None of the values below was calculated or measured; each is a machine-learned estimate of what the named method would yield. Some random noise has been added.

Next is the TiAl(101)/HfO2(001) (tetragonal zirconia structure) interface after the addition of a sheet density of 6.5e14 O atoms per cm² (remark: not checked against measurements), where ML-estimated r2SCAN puts the relaxed adhesion energy (work per area to split the interface, minimized over which surface keeps the impurity) at 1.43 J/m².
Our ML-estimated r2SCAN estimate of the interfacial work of separation (both surfaces relaxed, impurity retained by the one that binds it more strongly) for Pt(111) on spinel-type MgAl2O4(001) with 0.92 ML of Ti where the two meet (remark: not checked against measurements) is 0.6 J/m2.
The relaxed separation energy per unit area that ML-estimated r2SCAN assigns to Pt(001) on Hf-ended orthorhombic perovskite-type SrHfO3(010) with an amount of F equivalent to 3/4 ML trapped beneath the film (remark: not checked against measurements) is 1.1 J/m2.
Within ML-estimated r2SCAN+rVV10, the relaxed separation work (lower of the values for leaving the impurity on the film or on the substrate) for Mg(0001) in contact with B-ended ScB2(11-21) (aluminium diboride structure) across an interface containing 13.5 O atoms per square nanometre (remark: this method has passed no lab check, and failed one on pairs that react) comes to 2.7 J/m².
The table lists the ML-estimated r2SCAN relaxed film-substrate work of separation for Mo(110) bonded to Ni2Si(100) (Co2Si structure) with 3.9 S atoms per square nanometre in between (remark: not checked against measurements) as 1.5 J/m².
In the case of the Nb(110)/Mo2C(111) (ζ-Fe2N structure) stack with N at an areal density of 13.3 nm^-2 between the layers (remark: this method has passed no lab check, and failed one on pairs that react), the relaxed work of adhesion from ML-estimated r2SCAN+rVV10 is 1.4 J/m2.
Estimated relaxed work of adhesion for Pd(111) on wurtzite-type ZnO(10-10) with N at a dose of 1.1e15 cm^-2 between them (remark: not checked against measurements) (ML-estimated r2SCAN): 0.21 J/m².
In ML-estimated r2SCAN+rVV10, the relaxed work of adhesion associated with Cu(111) bonded to zircon-type HfSiO4(101) with C at an areal density of 10.3 nm^-2 in between (remark: this method failed a lab check: a work of adhesion's change between two substrates) is about 0.4 J/m².
The short answer is that the ML-estimated r2SCAN relaxed separation work for Au(111) in contact with orthorhombic perovskite-type LaGaO3(010) across an interface containing H at an areal density of 5.0 nm^-2 (remark: not checked against measurements) is 0.08 J/m2.
Property: work of adhesion (energy per area to part the interface into relaxed surfaces, leaving the impurity where the energy is lower); system: an interface holding 1.1e15 H atoms per square centimetre between Mo(110) and Fe2P-type Pd2Si(10-11) (remark: this method has passed no lab check, and failed one on pairs that react); ML-estimated r2SCAN+rVV10 value: 1.95 J/m2.
What does ML-estimated r2SCAN give for the work of separation of a film of In(101) on VN(001) (rock salt structure) with F at an areal density of 5.2 nm^-2 at the interface (remark: not checked against measurements)? 0.5 J/m2.
For the relaxed work of separation (impurity left on the energetically preferred surface) for rock salt-type NaCl(001) coated with TiN(001), with 3.9 atoms/nm² of H at the boundary (remark: this method failed a lab check: a work of adhesion's change between two substrates), the ML-estimated r2SCAN+rVV10 value is 0.5 J/m².
[ML-estimated r2SCAN+rVV10] The interfacial work of separation for the interface between NiAl(110) and Y-ended YB2(11-21) (aluminium diboride structure) containing a sheet density of 7.7e14 N atoms per cm² (remark: this method has passed no lab check, and failed one on pairs that react) is 0.87 J/m2.
Result for In2O3(11-20) (corundum structure) coated with Pd(111), with an amount of C equivalent to 1/4 ML at the boundary (remark: this method failed a lab check: a work of adhesion's change between two substrates), ML-estimated r2SCAN+rVV10 level, interfacial work of separation: about 1.64 J/m².
The relaxed work of separation (cost per unit area of detaching the film, with the impurity on the more favourable face) for a layer of Rh(001) on a substrate of spinel-type ZnGa2O4(001) with N at 0.80 monolayer coverage sandwiched between them (remark: this method failed a lab check: a work of adhesion's change between two substrates), according to ML-estimated r2SCAN+rVV10, is about 0.44 J/m2.
